crystal, theory, remark, predicted Tauc gap [eV]
amorphous Zr80Co20 oxide, ML-r2SCAN with HSE06's shift, a learned potential made the glass; this method failed a lab check, 4.4